Machine-learning estimates, not calculations

SmSF(001) with a Pd3Sn(100) overlayer
functional: ML-r2SCAN+rVV10
remark: this method failed a lab check: work of separation
interfacial work of separation: 1.82 J/m2

P63/mmc Tm(0001) on P63/mmc Be(0001)
functional: ML-r2SCAN+rVV10
interfacial work of separation: 3.23 J/m2

ScS(100) with a Ta5B6(010) overlayer
functional: ML-r2SCAN+rVV10
interfacial work of separation: 2.52 J/m2

NiGe(011) with a hexagonal Co(10-10) overlayer
functional: ML-r2SCAN+rVV10
interfacial work of separation: 2.87 J/m2